Rough figures, taken from calculations and perturbed at random

Si-I, carbon–vacancy pair (V(Si)–C(Si)) / approximate HSE / trap level E_t − E_v (+1/0) 0.1 eV
β-Ga₂O₃, vacancy–nitrogen complex (V(O)–N(O)) / approximate HSE / trap level E_t − E_v (+2/+1) 1.34 eV
ferroelectric orthorhombic HfO₂, vacancy–strontium complex (V(O)–Sr(Hf)) / approximate HSE (remark: the host may rearrange around Sr_Hf–v_O(+2)) / trap level E_t − E_v (+2/0) 0.97 eV
α-Al₂O₃, hydrogen–hydrogen complex (Hᵢ–Hᵢ) / approximate HSE (remark: a lower state of H_i–H_i(+3) may be missing) / trap level E_t − E_v (+3/+2) 0.05 eV
Si2N2O (space group Cmc21), B on Si's site next to N on O's site / approximate HSE / trap level E_t − E_v (+1/0) 0.9 eV
wurtzite AlN, vacancy–carbon complex (V(N)–C(N)) / approximate HSE / trap level E_t − E_v (0/−1) 4.74 eV
hexagonal GaN, indium–carbon complex (In(Ga)–C(N)) / approximate HSE / trap level E_t − E_v (+3/0) 0.45 eV
4H-SiC (space group P6₃mc, No. 186), nitrogen–sulfur complex (Nᵢ–S(C)) / approximate HSE / trap level E_t − E_v (+1/−1) 2.08 eV
monoclinic ZrO₂ (space group P2₁/c, No. 14), chlorine dopant on an oxygen site / approximate HSE (remark: the host may rearrange around Cl_O(+3)) / trap level E_t − E_v (+3/+1) 0.69 eV
HfZrO4 (space group Pc), Ga on Hf's site next to Mg on Hf's site, an ordered alloy / approximate HSE (remark: the host may rearrange around Ga_Hf–Mg_Hf(+2); the host may rearrange around Ga_Hf–Mg_Hf(+1)) / trap level E_t − E_v (+2/+1) 0.81 eV
h-BN (space group P63/mmc), Mg on B's site next to Si on B's site / approximate HSE / trap level E_t − E_v (+2/+1) 0.22 eV
cubic Y2O3 (space group Ia-3), Si on Y's site / approximate HSE / trap level E_t − E_v (+2/+1) 1.05 eV
bixbyite In₂O₃ (space group Ia3̄, No. 206), oxygen interstitial / approximate HSE / trap level E_t − E_v (0/−2) 2.37 eV
α-quartz SiO₂ (space group P3₂21, No. 154), nitrogen–gallium complex (N(O)–Ga(Si)) / approximate HSE / trap level E_t − E_v (+1/0) 1.86 eV
HfSiO4 (space group I41/amd), Ti on Hf's site next to interstitial H / approximate HSE / trap level E_t − E_v (−2/−3) 6.06 eV
beta-Si3N4 (space group P63/m), B on Si's site next to Si on N's site / approximate HSE (remark: B_Si–Si_N can rearrange into a lower defect) / trap level E_t − E_v (+2/+1) 1.56 eV